Calculated results with some random noise added

Formula, Symmetry, Case, Method, Remark, Result
silicon, -, nearest-neighbor pair of a fluorine interstitial and indium replacing a silicon atom, approximate HSE06, -, Fermi-level-dependent binding energy at mid-gap 0.78 eV
cubic BAs, F-43m, C_As-C_As complex, approximate HSE06, -, charge-conserving binding energy for C_As(-1) + C_As(-1) → C_As–C_As(-2) -0.8 eV
BN, F-43m, single Mg atom replacing B with a vacancy left by a missing N atom as its nearest neighbour, approximate HSE06, v_N can rearrange into a lower defect, neutral-state association energy 7.2 eV
cubic Sc2O3, Ia-3, Al occupying one Sc site paired with the Mg-on-Sc substitution at nearest-neighbour distance, approximate HSE06, -, "binding energy, neutral complex from neutral partners -0.32 eV"
β-Ga2O3, -, C on O's site next to Hf on Ga's site, approximate HSE06, C_O–Hf_Ga(+5) may not be converged; the host may rearrange around C_O–Hf_Ga(+5), association energy for C_O(+4) + Hf_Ga(+1) → C_O–Hf_Ga(+5) -1.82 eV
zinc-blende ZnTe, -, Zn vacancy next to a single Zn vacancy, approximate HSE06, v_Zn–v_Zn can rearrange into a lower defect, energy gain upon v_Zn(-1) + v_Zn(-1) → v_Zn–v_Zn(-2) 0.42 eV
HfO2, Pca21, Mg_Hf substitutional defect next to a vacancy left by a missing O atom, approximate HSE06, -, fixed-charge binding energy (q = -1) 1.71 eV
α-Al2O3, -, Ca_Al-Ca_Al complex, approximate HSE06, -, binding energy (positive if they attract) (Ca_Al(-1) + Ca_Al(0) → Ca_Al–Ca_Al(-1)) 0.56 eV
HfZrO4, Pc, "O vacancy adjacent to the Zr monovacancy, an ordered alloy", approximate HSE06, the host may rearrange around v_O–v_Zr(+2); a lower state of v_O–v_Zr(+2) may be missing; v_Zr(0) can rearrange into a lower defect; the host may rearrange around v_Zr(0); v_Zr can rearrange into a lower defect, binding energy with the Fermi level at the host's own trapped hole's level 1.16 eV
diamond-cubic Ge, -, Sb_Ge substitutional defect immediately neighbouring the C_Ge substitutional defect, approximate HSE06, -, charge-neutral pair binding energy -0.08 eV
4H-SiC, P63mc, N at a C site beside C on the Si site, approximate HSE06, -, binding energy when E_F lies at the valence band's top -0.04 eV
zinc-blende InP, F-43m, V_In-V_P complex, approximate HSE06, v_In can rearrange into a lower defect, equilibrium binding energy at mid-gap 2.61 eV
zinc-blende GaP, -, 1NN complex of an interstitial H atom with Te substituting for P, approximate HSE06, Te_P–H_i(+2) is lower with its parts further apart, binding energy for Te_P(+1) + H_i(+1) → Te_P–H_i(+2) -0.51 eV
wurtzite GaN, -, substitutional C on the N sublattice next to a F_i interstitial, approximate HSE06, C_N–F_i(+1) can rearrange into a lower defect; the host may rearrange around C_N–F_i(+1); C_N–F_i can rearrange into a lower defect; F_i can rearrange into a lower defect, binding energy of the +1 complex 1.95 eV
A-type La2O3, -, F on O's site next to Sr on La's site, approximate HSE06, -, defect-pair binding energy for F_O(+1) + Sr_La(0) → F_O–Sr_La(+1) 0.08 eV
InGaZnO4, P2/m, "complex of a Mg_Zn substitution and nitrogen on the oxygen site, an ordered alloy", approximate HSE06, Mg_Zn–N_O(+4) has rearranged away from the named sites; Mg_Zn–N_O(+4) may not be converged; N_O(+4) may not be converged, complex binding energy for total charge +4 -0.89 eV